Approximate values from a learned model for possibly hypothetical materials:

MgO (F-43m, #216), neutral vacancy on the O sublattice, O-rich growth conditions by ML-r2SCAN meta-GGA => formation enthalpy 6.81 eV
Ac2CdAg (Fm-3m), (110) surface by ML-BEEF-vdW, on RPBE's structures => BEEF-vdW hydrogen adsorption energy E_ads -0.45 eV
Ge0.59375Si0.40625–Ge0.5Si0.5 heterointerface on GaAs(001) by ML-HSE06 + SOC (remark: this method failed a lab check) => conduction band offset ΔEc (positive if lower in Si0.40625Ge0.59375) -0.08 eV
Zn0.75Cd0.25S0.8125Te0.1875–Al0.375Ga0.625As0.5625P0.4375 heterointerface on Ge(001) by ML-HSE06 + SOC (remark: this method failed a lab check) => valence band offset ΔEv (positive if lower in Al0.375Ga0.625As0.5625P0.4375) -0.58 eV